ScP5 (space group P6/mmm); ML-DFT-r2SCAN; imaginary relative permittivity (2nk) at 633 nm 14.1
Au2HfS (space group Cm, no. 8); ML-r2SCAN+rVV10; maximum ρλ over the transport axes 75 ×10⁻¹⁶ Ω m²